At the ML-r2SCAN meta-GGA level, Ag1 Al2 Cd4 Hf1 Sc5 (C2) shows a perceptual lightness L* of 77.